Q: What does ML-r2SCAN give for Si₀.₇₃Ti₀.₂₇OxNy glass (N/(N+O) = 0.37) (remark: a learned potential made the glass)?
A: The energy of formation per atom is -2.17 eV atom⁻¹.

Q: What does ML-r2SCAN give for Si₀.₅₃Sc₀.₄₁Mg₀.₀₆O₁.₇₃₅ glass (remark: a learned potential made the glass)?
A: The energy of formation per atom is -3.21 eV atom⁻¹.

Task: estimate the ML-r²SCAN+D3 result for amorphous As17Ga15Ge13Se55 (remark: a learned potential made the glass).
Answer: energy of formation per atom -0.27 eV atom⁻¹

Q: What does ML-r2SCAN give for amorphous Si48Y36Ta16 oxynitride with 35% N (remark: a learned potential made the glass)?
A: The energy of formation per atom is -2.54 eV atom⁻¹.

Q: What does ML-r²SCAN+D3 give for amorphous Ge27Si10Sb5Te39S19 (remark: a learned potential made the glass)?
A: The energy of formation per atom is -0.09 eV atom⁻¹.

Q: What does ML-r²SCAN+D3 give for As₃₆Sb₁₄Se₃₈Si₁₂ glass (remark: a learned potential made the glass)?
A: The energy of formation per atom is -0.09 eV atom⁻¹.

Task: estimate the ML-r²SCAN+D3 result for amorphous Ga11Ge16Te70S3 (remark: a learned potential made the glass).
Answer: energy of formation per atom -0.05 eV atom⁻¹

Q: What does ML-r2SCAN give for amorphous Sb73La21Al6 oxynitride with 11% N (remark: a learned potential made the glass)?
A: The energy of formation per atom is -2.01 eV atom⁻¹.

Q: What does ML-r²SCAN+D3 give for Ge₄₂S₁₀Se₃₀Si₁₈ glass (remark: a learned potential made the glass)?
A: The energy of formation per atom is -0.10 eV atom⁻¹.

Q: What does ML-r2SCAN give for Sn₀.₆₁Ta₀.₂₂Al₀.₁₇O₂.₀₂₅ glass (remark: a learned potential made the glass)?
A: The energy of formation per atom is -2.32 eV atom⁻¹.

Task: estimate the ML-r²SCAN+D3 result for As₁₀Sb₂₇Se₂₉Si₁₈Te₁₆ glass (remark: a learned potential made the glass).
Answer: energy of formation per atom -0.09 eV atom⁻¹

Task: estimate the ML-r2SCAN result for Si₀.₄₈La₀.₃₈Ti₀.₁₄O₁.₈₁ glass (remark: a learned potential made the glass).
Answer: energy of formation per atom -3.29 eV atom⁻¹

Q: What does ML-r2SCAN give for Ge₀.₉₃La₀.₀₇OxNy glass (N/(N+O) = 0.1) (remark: a learned potential made the glass)?
A: The energy of formation per atom is -2.02 eV atom⁻¹.

Task: estimate the ML-r2SCAN result for Sn₀.₈₁Mg₀.₁₉OxNy glass (N/(N+O) = 0.07) (remark: a learned potential made the glass).
Answer: energy of formation per atom -1.95 eV atom⁻¹

Q: What does ML-r2SCAN give for Sr₀.₇Ti₀.₃OxNy glass (N/(N+O) = 0.2) (remark: a learned potential made the glass)?
A: The energy of formation per atom is -2.66 eV atom⁻¹.

Task: estimate the ML-r2SCAN result for Al₀.₄₄La₀.₃₉Si₀.₁₇OxNy glass (N/(N+O) = 0.34) (remark: a learned potential made the glass).
Answer: energy of formation per atom -2.63 eV atom⁻¹